Values estimated by a neural network for known or invented materials

cubic TaIr3(111)/cubic MgS(100) interface by ML-r2SCAN+rVV10 (remark: this method failed a lab check) => interfacial work of separation 1.59 J m-2
RbNbB2O6 (Pc, monoclinic) by ML-r²SCAN => estimated electronic band gap 3.80 eV
Hf34Ta6As26Se34 glass by ML-r2SCAN+rVV10 (remark: a learned potential made the glass) => mass density ρm 9.00 g/cc
amorphous Ga1O1.29N0.14 on monolayer WSe2 by ML-r2SCAN with hybrid band edges (remark: a learned potential made the glass; this method failed a lab check) => electron barrier height -0.70 eV
monolayer ZrS3 on NiTe2 by ML-r2SCAN+rVV10 with HSE06 band edges (remark: this method failed a lab check) => n-SBH 0.19 eV
KAuI3 (P21/c) by ML-HSE06 => estimated electronic band gap 1.04 eV
amorphous SiO2/HfO2 interface modified by an oxide layer of 75 at.% Dy and 25 at.% Ce on a cation basis by ML-r²SCAN (remark: a learned potential made the glass; this method failed a lab check; the HfO2 is largely crystalline) => ΔVT -0.437 V
SrRhAs2 (R-3m, rhombohedral) by ML-r²SCAN => plasma energy ħω_p 3.65 eV